Surrogate-model predictions

{"formula": "Re(0001) bonded to Si-ended La2SiO5(010)", "xc": "ML-r2SCAN+rVV10", "remark": "this method failed a lab check: a work of adhesion's change between two substrates", "work of separation [J/m²]": 1.08}